Estimates, from a fitted model

For each compound: ML-estimated thermal expansion coefficient [×10⁻⁶ K⁻¹]; ML-estimated formation enthalpy [eV per atom]; ML-estimated volume per atom [Å^3]; ML-estimated bulk modulus K [GPa]; ML-estimated Debye characteristic temperature [kelvin]
SnV2O6 = 8.3, -2.29, 10.53, 204, 589
Ho2Se3O12 = 12.6, -1.80, 14.53, 59, 318
Nb$_{5}$Ge$_{3}$B = 8.8, -0.61, 15.30, 200, 474
MnZn$_{1.51}$Fe$_{0.49}$O$_{4}$ = 9.0, -1.88, 10.47, 188, 504
Ca$_{2}$Re$_{2}$S$_{7}$ = 11.8, -1.10, 21.2, 56, 269
Zr$_{3}$PtO$_{8}$ = 6.5, -2.98, 11.48, 197, 472
HfFeSb = 10.3, -0.50, 18.41, 126, 291
Na$_{0.94}$Ti$_{0.47}$Ni$_{0.53}$O$_{2}$ (R$\bar{3}$m) = 11.8, -2.29, 10.76, 115, 561
Br0.7Cl0.3 = 48.6, -0.11, 31.9, 7.9, 122
Ti$_{2}$CdSe = 12.0, -0.70, 18.35, 101, 292
Hf$_{3}$TiO$_{8}$ = 7.0, -3.65, 11.31, 177, 474
Ni$_{3}$V$_{2}$ = 11.4, -0.15, 11.76, 191, 463
Sc$_{2}$Ti$_{4}$B$_{4}$SeO$_{16}$ = 5.6, -3.04, 11.16, 143, 568
Cd$_{0.15}$Cu$_{0.85}$Br$_{2}$ = 24.0, -0.57, 26.6, 16.0, 144
Ag0.5Li0.5Br = 37.4, -1.14, 23.1, 30.4, 168
CsAlGeO$_{4}$ (Pna2$_{1}$) = 11.6, -2.61, 17.19, 42.9, 329
Ta$_{0.9903}$W$_{0.0097}$ = 6.6, -0.03, 18.06, 198, 255
Na$_{0.94}$Ti$_{0.23}$Fe$_{0.77}$O$_{2}$ = 12.7, -2.05, 11.67, 106, 497
Ni(AsF$_{6}$)F = 22.9, -2.24, 12.50, 23.2, 311
Ca$_{4}$Sn$_{3}$F$_{20}$ = 6.6, -3.37, 17.91, 27.1, 291
Mn6As7Rh16 = 11.3, -0.48, 14.29, 177, 287
NiAs$_{2}$S$_{6}$ = 18.1, -0.21, 19.94, 31.1, 271
Mn2Sb0.98Bi0.02 = 32.0, -0.10, 18.10, 52, 221
CdMn$_{3}$O$_{4}$ (Pm$\bar{3}$n) = 10.4, -1.81, 11.74, 139, 416
CsSiGaO$_{4}$ = 11.9, -2.71, 16.71, 46.7, 327
SbSF$_{8}$ = 31.1, -1.97, 15.81, 10.7, 160
Zn1.22Cu0.78 = 18.5, -0.13, 13.36, 122, 424
LaCaSbO = 13.9, -2.35, 24.6, 62, 271
CoGa$_{2}$ (I4/mcm) = 14.8, -0.25, 14.10, 129, 405
fluorine = 44.1, -0.22, 15.15, 4.01, 157
PbTeO4 = 11.1, -1.23, 14.20, 78, 274
Ca$_{9}$Sn$_{3}$As$_{2}$ = 17.2, -0.89, 30.0, 40.0, 286